Estimates for ideal, clean interfaces

cubic RbF (100) with an orthorhombic perovskite KNbO₃ (010) overlayer / estimated r²SCAN+rVV10 / work of separation 0.3 J m⁻²
trigonal CaCd₂P₂ (101̄1) with a face-centered cubic Rh (110) overlayer / estimated r²SCAN+rVV10 (remark: this method failed a lab check: work of separation) / work of separation 2.9 J m⁻²
orthorhombic GdAlO₃ (001) with a monoclinic ScNbO₄ (110) overlayer / estimated r²SCAN+rVV10 / work of separation 2.5 J m⁻²
Rh(001) on LiYF4(112) (scheelite structure) / estimated r²SCAN+rVV10 (remark: this method failed a lab check: a work of adhesion's change between two substrates) / work of separation 0.6 J m⁻²
monoclinic NdSe₂ (100) with a hexagonal BaNiO₃ (101̄0) overlayer / estimated r²SCAN+rVV10 / work of separation 0.6 J m⁻²
hexagonal NbAu₂ (112̄0) with a monoclinic TaTe₂ (201̄) overlayer / estimated r²SCAN+rVV10 / work of separation 1.4 J m⁻²
B3 BeTe (110) with an orthorhombic Hf₃AlN (010) overlayer / estimated r²SCAN+rVV10 (remark: this method failed a lab check: work of separation) / work of separation 2 J m⁻²
tetragonal NbPd₃ (112) with a cubic FeCo (110) overlayer / estimated r²SCAN+rVV10 / work of separation 4.2 J m⁻²
I4/mcm Mo5Si3(100) on Fm-3m ErSb(100) / estimated r²SCAN+rVV10 / work of separation 2.3 J m⁻²
Os (0001) bonded to HfSi (210) / estimated r²SCAN+rVV10 (remark: this method has passed no lab check, and failed one on pairs that react) / work of separation 4.6 J m⁻²
tetragonal Cu₂CdSnS₄ (001) with a cubic YPd₃ (100) overlayer / estimated r²SCAN+rVV10 (remark: this method failed a lab check: work of separation) / work of separation 2 J m⁻²
monoclinic Ba₃P₁₄ (010) with an orthorhombic VB (010) overlayer / estimated r²SCAN+rVV10 (remark: this method failed a lab check: work of separation) / work of separation 2.1 J m⁻²
face-centered cubic Au (100) with a cubic SrMg (110) overlayer / estimated r²SCAN+rVV10 / work of separation 2.6 J m⁻²
Bi (0001) bonded to CaWO₄ (001) / estimated r²SCAN+rVV10 (remark: this method failed a lab check: a work of adhesion's change between two substrates) / work of separation 0.3 J m⁻²
A15 W (100) with a tetragonal WSi₂ (001) overlayer / estimated r²SCAN+rVV10 / work of separation 5.1 J m⁻²
Sr (001) bonded to polar orthorhombic hafnia-type HfO₂ (110) / estimated r²SCAN+rVV10 (remark: this method failed a lab check: a work of adhesion's change between two substrates) / work of separation 1.1 J m⁻²
monoclinic AlNbO₄ (001) with a tetragonal ZrS (001) overlayer / estimated r²SCAN+rVV10 (remark: this method failed a lab check: work of separation) / work of separation 0.5 J m⁻²
Pt₃Sn (111) bonded to Nb₂O₅ (100) / estimated r²SCAN+rVV10 (remark: this method failed a lab check: a work of adhesion's change between two substrates) / work of separation 0.9 J m⁻²
Pm-3m ScPt(111) on Pm-3m ZrRu(111) / estimated r²SCAN+rVV10 / work of separation 4.7 J m⁻²
tetragonal YSi₂ (001) with a B2 NdCd (100) overlayer / estimated r²SCAN+rVV10 / work of separation 2.8 J m⁻²
tetragonal CuGaS₂ (110) with a bcc Cr (100) overlayer / estimated r²SCAN+rVV10 (remark: this method failed a lab check: work of separation) / work of separation 1.9 J m⁻²
Ta (110) bonded to Sn-terminated Zr₂SnC (0001) / estimated r²SCAN+rVV10 (remark: this method has passed no lab check, and failed one on pairs that react) / work of separation 3.7 J m⁻²
P42/nmc ZrO2(100) on Fm-3m MgS(100) / estimated r²SCAN+rVV10 / work of separation 0.7 J m⁻²
tetragonal YSi₂ (001) with a hexagonal Zn (0001) overlayer / estimated r²SCAN+rVV10 / work of separation 1.5 J m⁻²
P4/nmm InBi(001) on I41/amd TbVO4(110) / estimated r²SCAN+rVV10 (remark: this method failed a lab check: work of separation) / work of separation 0.4 J m⁻²
NaCl-type ThP (100) with a tetragonal BaNb₄O₆ (100) overlayer / estimated r²SCAN+rVV10 / work of separation 2.4 J m⁻²
Pm-3m BaMoO3(110) on Pm-3m Ti3InN(110) / estimated r²SCAN+rVV10 / work of separation 3.4 J m⁻²
orthorhombic LaScO₃ (100) with a body-centered cubic W (110) overlayer / estimated r²SCAN+rVV10 (remark: this method failed a lab check: work of separation) / work of separation 2.1 J m⁻²
orthorhombic BaZnOS (110) with a hexagonal Ti₂GaC (101̄0) overlayer / estimated r²SCAN+rVV10 (remark: this method failed a lab check: work of separation) / work of separation 2.5 J m⁻²
rhombohedral CaCO₃ (101̄4) with a tetragonal Pt₃Ge (101) overlayer / estimated r²SCAN+rVV10 (remark: this method failed a lab check: work of separation) / work of separation 0.7 J m⁻²
TiO₂ (112) (I4₁/amd) with a MgCu2-type ZrW₂ (100) overlayer / estimated r²SCAN+rVV10 (remark: this method failed a lab check: work of separation) / work of separation 2.9 J m⁻²
t-ZrO₂ (100) with a cubic LaRh₂ (100) overlayer / estimated r²SCAN+rVV10 (remark: this method failed a lab check: work of separation) / work of separation 1.9 J m⁻²